Estimates for ideal, clean interfaces

1. film of ScPt₃(110) on FeAs₂(010): surrogate r2SCAN+rVV10 (remark: this method failed a lab check: work of separation) work of interfacial separation 2.73 J/m^2